ML-r2SCAN+U predicts that a (012)-oriented surface of NH4CoBr3 in No. 2 has a γ_surf of 0.15 J m-2.
an ML model of a dielectric-dependent hybrid + SOC predicts that β-AlGaO3/β-Al1.5In0.25Ga0.25O3 on β-AlIn0.25Ga0.75O3(001) (remark: this method failed a lab check) has a conduction band step from the first layer to the second layer of -0.04 eV.
ML-r2SCAN with HSE06 band edges predicts that C_O in RaO2 in No. 139 (remark: further charges may be stable) has a charge-state transition level (0/−) referenced to the VBM of 3.56 eV.
ML-r2SCAN+U and HSE06 predicts that Mn3Li4O7 in No. 2 has a static dielectric constant κ of 16.3.
ML-r2SCAN+rVV10 gives SnBa2As4S10 in No. 135 (T/K = 300) a kL (no isotope scattering) of 0.85 W/m·K.
ML-HSE06 hybrid DFT gives N_O in gallium(III) iodate in No. 173 (remark: further charges may be stable) a charge-state transition level (0/−) referenced to the VBM of 2.13 eV.
an ML model of the study of a defect (r2SCAN, against HSE06's band edges) gives La_Sn in PdSn3O8 in No. 71 (remark: further charges may be stable) a ΔEf of the defect at midgap under optimal growth conditions for its formation of 3.48 eV.
ML-r2SCAN meta-GGA predicts that Au3PdAg3AlLa2 in No. 1 has a plasma frequency of 3.57 eV.
an ML model of the study of a defect (r2SCAN, against HSE06's band edges, with one trapped carrier's self-interaction removed) gives Cu_Zr in Zr3O3N2 in No. 63 (remark: further charges may be stable) a ΔEf of the defect at midgap under optimal growth conditions for its formation of 4.10 eV.
ML-r2SCAN+rVV10 gives Mo4Te3 in No. 66 a bulk modulus of 50.0 GPa.
ML-r2SCAN+rVV10 gives ZnNa2Po2 in No. 72 a hole effective mass mh* of 0.77 mₑ.
ML-r2SCAN with HSE06 band edges predicts that Au on Y's site in BaY4Si5O17 in P21/m (remark: further charges may be stable) has a charge-state transition level (0/−) referenced to the VBM of 2.60 eV.